Approximate values: calculated results with some random noise added.

For a system consisting of Cu migration by the vacancy mechanism in Ag (Fm-3m, fcc, on Ag's site, paired with a vacancy of Ag), the approximate r2SCAN meta-GGA E_form(vacancy) is 0.70 eV.
With approximate r2SCAN meta-GGA, the minimum segregation energy for the Ba impurity in Ag at T = 750 K is -1.7 eV.
The table lists the approximate r2SCAN (VASP, on a learned potential's structure, cutoff ev: 450, mesh ang: 32) GB segregation energy E_seg per defect for a Σ19(116) grain boundary in Cu with O in hole 2 and C in hole 3 and S for its roomy atom as about -0.7 eV.
Turning to Al migration by the interstitial mechanism in MoS2 (P63/mmc, bulk 2H, charge +1), the approximate HSE06 hybrid DFT energy barrier for migration within the (0 0 1) plane amounts to about 1.8 eV.
Entry for the K impurity in W at T = 700 K: approximate r2SCAN meta-GGA minimum segregation energy = -3.32 eV.
With the approximate r2SCAN+rVV10 with HSE06 band edges functional, the CBO (CaWO4 relative to YCuO2) for a scheelite-type CaWO4(001)/hexagonal YCuO2(10-10) heterostructure works out to about -0.52 eV.
The predicted minimum segregation energy for Tc in Ru at 600 K, using approximate r2SCAN meta-GGA, is about 0.0 eV.
For a system consisting of the Os–diamond(001) interface (remark: this method failed its lab check), the approximate r2SCAN with HSE06 band edges ΦBn is 4.7 eV.
With exchange and correlation described by approximate HSE06 hybrid DFT, the metastable (3-/4-) thermodynamic transition level above the valence band edge for Mg on Hf's site next to Mg on Hf's site in HfO2 (Pca21) (remark: Mg_Hf–Mg_Hf(-4) may not be converged) is 1.4 eV.
The approximate HSE06 hybrid DFT result for the binding energy for neutral defects (> 0 is attractive) of the Hf_Al–Si_Al complex in rhombohedral AlLaO3 (#167) is about 0.1 eV.
According to approximate HSE06 hybrid DFT, the segregation energy from bulk Si for the Si0.75Ge0.25/Si(001) heterostructure with an interfacial Ge or Si atom replaced by Ga (areal density 1.69 × 10¹⁴ cm⁻²) (remark: the alloy is an ordered stand-in) equals about -0.18 eV.
Here the binding energy for neutral defects (> 0 is attractive) for the F_O–Sn_Hf complex in m-HfO2 is given by approximate HSE06 hybrid DFT as 1.18 eV.
Property: (0/2-) thermodynamic transition level above the valence band edge; system: the Ga_Mg–Na_Mg complex in B1 MgO; approximate PBE0 value: 6.2 eV.
If approximate r2SCAN meta-GGA is used for Si on Zr's site next to Ti on Zr's site in monoclinic ZrO2 (P21/c) (remark: some electrons of Si_Zr–Ti_Zr(-2) may be the host's own; some electrons of Si_Zr–Ti_Zr(-3) may be the host's own), the resulting (2-/3-) thermodynamic transition level above the valence band edge is 3.86 eV.
The predicted segregation energy E_seg from the Al0.25Ga0.75N interior for F as an interstitial at the interface of Al0.25Ga0.75N on GaN(0001) (0.95×10¹⁴ per cm²), using approximate r2SCAN meta-GGA, is -0.03 eV.
Evaluating the binding energy for neutral defects (> 0 is attractive) for the Hf_Y–H_i complex in cubic Y2O3 (#206) with approximate HSE06 hybrid DFT gives 3.3 eV.
With the approximate HSE06 hybrid DFT functional, the change in the band discontinuities ΔEv and ΔEc (In0.25Ga0.75As minus GaAs) for P_As at the In0.25Ga0.75As/GaAs(001) interface (areal density 1.56 × 10¹⁴ cm⁻²) works out to 0.0 eV.
Approximate PBE0 predicts the binding energy for (Al_Y–V_Y)^3- from Al_Y^0 + V_Y^3- (> 0 is attractive) for Al on Y's site next to a vacancy of Y in cubic Y2O3 (Ia-3) to be about 0.91 eV.
